Estimated by a model fitted to DFT

CuAu(101) grown on cadmium telluride (110); ML-r²SCAN+rVV10 (remark: this method failed a lab check: work of separation); work of separation: 1 J/m²
MgAu(100) grown on zinc thiogallate (100); ML-r²SCAN+rVV10 (remark: this method failed a lab check: work of separation); work of separation: 1.2 J/m²